Surrogate-model predictions

Within ML-estimated HSE06, Ba on Hf's site next to Se on O's site in hafnon (HfSiO4) is found to have an energy released by the reaction Ba_Hf(+1) + Se_O(+3) → Ba_Hf–Se_O(+4) of 2.88 eV.

Within estimated HSE06, an extra, interstitial F atom beside a Lu_Hf substitution in polar orthorhombic HfO2 is found to have a complex binding energy for total charge -1 of 0.32 eV.

A P_Si substitution paired with sulfur in place of one oxygen atom in α-quartz SiO2 was studied in ML-estimated HSE06, where its equilibrium binding energy at the conduction band's bottom equals 1.2 eV.

Within surrogate HSE06, Re on Ga's site next to Re on Ga's site in zinc-blende GaAs is found to have a binding energy for Re_Ga(+1) + Re_Ga(+1) → Re_Ga–Re_Ga(+2) of 0.13 eV.

Within surrogate HSE06, the La_Ga-V_Ga pair in CuAu-I ordered InGaAs2 (space group P-4m2) (an ordered alloy) is found to have a complex binding energy with E_F at the valence band's top of 0.55 eV.

Within estimated HSE06, the 1NN complex of a single As vacancy with an extra K atom between lattice sites in zinc-blende AlAs is found to have a complex binding energy with E_F at mid-gap of 0.6 eV.

Within ML-predicted HSE06, the first-neighbour pair formed by the Si-on-O substitution and Ti at a site normally held by Ga in β-Ga2O3 is found to have a defect-pair binding energy for Si_O(-1) + Ti_Ga(0) → Si_O–Ti_Ga(-1) of 0.9 eV.

A complex of Mg substituting for Sc and a vacancy on the O sublattice at nearest-neighbour separation in cubic Sc2O3 (space group Ia-3) was studied in surrogate HSE06, where its binding energy of the complex formed via Mg_Sc(-1) + v_O(0) → Mg_Sc–v_O(-1) equals 0.01 eV.

Within ML-estimated HSE06, Ga on Ti's site next to Sr on Ti's site in rutile TiO2 is found to have a binding energy (positive if they attract) (Ga_Ti(-1) + Sr_Ti(0) → Ga_Ti–Sr_Ti(-1)) of 0.54 eV.

Ga on the Ge site next to a Fe atom at an interstitial site in germanium was studied in ML-estimated HSE06, where its neutral-state association energy equals 0.95 eV.

Within surrogate HSE06, the nearest-neighbour configuration of the In-on-Zr substitution and La substituting for Hf in HfZrO4 (space group Pc) (an ordered alloy) is found to have a reaction energy gain for In_Zr(+1) + La_Hf(+1) → In_Zr–La_Hf(+2) of 0.8 eV.

Within surrogate HSE06, P on the Ge site beside an Au atom occupying a Ge site in zinc-blende SiGe (space group F-43m) (an ordered alloy) is found to have a binding energy (positive if they attract) (Au_Ge(-2) + P_Ge(+1) → Au_Ge–P_Ge(-1)) of 0.74 eV.